A fitted model's guesses (not first-principles results)

Formula & Symmetry & Functional & Refractive index \\
\hline
yttrium(III) hydroxide (Y(OH)$_{3}$) & P6$_{3}$/m & ML-HSE06 & 1.72 \\